Values estimated by a neural network for materials that may not exist (not first-principles results)

Calculations on PbCaSr (100) (Pnma, no. 62) with ML-DFT-r2SCAN yield a surface energy γ of 0.62 J m-2.
With ML-DFT-r2SCAN, we obtain for PdNi3Zr3As4 (0001) (R-3m, no. 166) a surface energy γ of 1.02 J m-2.
With ML-r2SCAN+rVV10, we obtain for Tl4SiSe4 (010) (C2/c, no. 15) a surface energy γ of 0.25 J m-2.
Calculations on FeAuO2 (01-18) (R-3m, no. 166) with ML-r2SCAN+rVV10 yield a surface energy γ of 1.10 J m-2.
With ML-DFT-r2SCAN, we obtain for the (001) surface of Si2PW4 (P-4m2) a surface energy γ of 1.64 J m-2.
With ML-DFT-r2SCAN, we obtain for Pt3NiN4 (111) (P-43n, no. 218) a surface energy γ of 1.05 J m-2.
Calculations on the (210) surface of Zr2Ni9Sb (P213) with ML-DFT-r2SCAN yield a surface energy γ of 2.09 J m-2.
With ML-DFT-r2SCAN, we obtain for GaPdNa6K2 (112) (P4/nmm, no. 129) a surface energy γ of 0.22 J m-2.
With ML-r2SCAN+rVV10, we obtain for SnCsSb2S (11-2) (P-1, no. 2) a surface energy γ of 0.31 J m-2.
With ML-DFT-r2SCAN, we obtain for SnAl2MgN4 (100) (I-42m, no. 121) a surface energy γ of 2.57 J m-2.
With ML-r2SCAN+rVV10, we obtain for GaZnMg3 (100) (C2/m, no. 12) a surface energy γ of 0.81 J m-2.
Calculations on Bi3Ac (0001) (R-3m, no. 166) with ML-DFT-r2SCAN yield a surface energy γ of 0.37 J m-2.